ML-HSE06 with spin-orbit coupling where it matters, averaged at 300 K, over all directions predicts that Ag$_{4}$Be$_{4}$STe$_{3}$ in #63 has a mean hole mass in HSE06 of 0.37 mₑ.
ML-r²SCAN+U+rVV10 predicts that CdPtI6 in P-31m has a hole mass of 1.54 m_e.
ML-r²SCAN+rVV10 gives YTaS4 in P-1 a hole mass of 1.33 m_e.
ML-r2SCAN predicts that Ca3Lu8Si12Hg9O48 in I4/mcm has a hole mass of 6.1 m_e.
ML-r2SCAN predicts that Cd$_{3}$F$_{2}$O$_{2}$ in #14 has a hole mass of 2.17 m_e.
ML-r²SCAN+rVV10, without spin-orbit coupling, averaged at 300 K, over all directions gives CaNiS2 in Fd-3m a mean hole mass of 1.52 mₑ.
ML-r²SCAN+rVV10 predicts that AlCrCuFe$_{2}$Se$_{6}$ in #2 has a hole mass of 1.62 m_e.
ML-r2SCAN predicts that CsF$_{6}$TiTl in #149 has a hole mass of 4.8 m_e.
ML-r²SCAN+rVV10, averaged at 300 K gives CsMgSe$_{3}$Sm in #63 a mean hole mass of 1.07 mₑ.
ML-r²SCAN+rVV10 gives CsRbPdCl4 in Pmmm a hole mass of 6.7 m_e.
ML-r2SCAN predicts that CaCdH4 in Cmc21 has a hole mass of 0.75 m_e.
ML-r2SCAN predicts that Bi$_{25}$O$_{40}$Ru in #146 has a hole mass of 11.0 m_e.
ML-r²SCAN+U predicts that Ge$_{4}$Ho$_{8}$O$_{21}$Sr$_{5}$ in #157 has a hole mass of 3.03 m_e.
ML-r2SCAN predicts that CdFS$_{3}$Ta in #11 has a hole mass of 1.11 m_e.
ML-r²SCAN+U predicts that AuLaO$_{4}$Ru in #26 has a hole mass of 2.48 m_e.
ML-r²SCAN+rVV10 predicts that Br$_{7}$IrPt in #15 has a hole mass of 3.02 m_e.
ML-r²SCAN+rVV10 gives C$_{6}$H$_{6}$INaO$_{4}$S in #14 a hole mass of 5.7 m_e.
ML-r²SCAN+rVV10 gives Cl$_{2}$H$_{15}$P$_{3}$Si$_{14}$Zn in #2 a hole mass of 2.64 m_e.
ML-r²SCAN+rVV10 gives BF$_{2}$H$_{15}$Si$_{11}$ in #1 a hole mass of 2.49 m_e.
ML-r2SCAN gives As$_{3}$Hf$_{2}$NaO$_{12}$ in #167 a hole mass of 2.63 m_e.
ML-r²SCAN+rVV10 predicts that Br$_{6}$NpRb in #12 has a hole mass of 4.0 m_e.
ML-r2SCAN predicts that Ge2N3H in Cmc21 has a hole mass of 2.08 m_e.
ML-r2SCAN gives La$_{3}$O$_{6}$Tl in #36 a hole mass of 3.9 m_e.
ML-r²SCAN+rVV10 predicts that Ca$_{6}$I$_{3}$PSb$_{2}$ in #12 has a hole mass of 0.98 m_e.